ML estimates for real and hypothetical materials (not calculations).

[ML-r²SCAN with HSE06 band edges] YIr on CdS(0001) (remark: this method failed a lab check): electron barrier height = -0.30 eV
[ML-r²SCAN with HSE06 band edges] Co on Si(111) (remark: this method failed a lab check): electron barrier height = 0.60 eV
[ML-r²SCAN with HSE06 band edges] La5Si3 on β-Ga2O3(001) (remark: this method failed a lab check): electron barrier height = -0.09 eV
[ML-r²SCAN with HSE06 band edges] CdTe (110)/HfAl₃ interface (remark: this method failed a lab check): electron barrier height = 0.09 eV
[ML-r²SCAN with HSE06 band edges] GaAs (001)/YH₂ interface (remark: this method failed a lab check): electron barrier height = 0.31 eV
[ML-r²SCAN with HSE06 band edges] GaN (0001)/Fe₃Si interface (remark: this method failed a lab check): electron barrier height = 1.06 eV
[ML-r²SCAN with HSE06 band edges] Si (001)/TaPt₂ interface (remark: this method failed a lab check): electron barrier height = 0.63 eV
[ML-r²SCAN with HSE06 band edges] BeTe (110)/LaC₂ interface (remark: this method failed a lab check): electron barrier height = 1.22 eV
[ML-r²SCAN with HSE06 band edges] Lu5Si3 on Si(110), with segregated S (remark: this method failed a lab check): electron barrier height = 0.31 eV
[ML-r²SCAN with HSE06 band edges] ZrIr3 on CdSe(0001) (remark: this method failed a lab check): electron barrier height = -0.44 eV
[ML-r²SCAN with HSE06 band edges] GaN (10-10)/TiNi interface (remark: this method failed a lab check): electron barrier height = 0.59 eV
[ML-r²SCAN with HSE06 band edges] Ge (001)/TiTe interface (remark: this method failed a lab check): electron barrier height = 0.51 eV
[ML-r²SCAN with HSE06 band edges] F-terminated diamond (110)/Ta₂Si interface (remark: this method failed a lab check): electron barrier height = 0.91 eV
[ML-r²SCAN with HSE06 band edges] diamond (001)/CoGa interface (remark: this method failed a lab check): electron barrier height = 4.37 eV
[ML-r²SCAN with HSE06 band edges] H-terminated diamond (001)/Ir interface (remark: this method failed a lab check): electron barrier height = 4.91 eV
[ML-r²SCAN with HSE06 band edges] GaAs (110)/V₂AlC interface (remark: this method failed a lab check): electron barrier height = 0.36 eV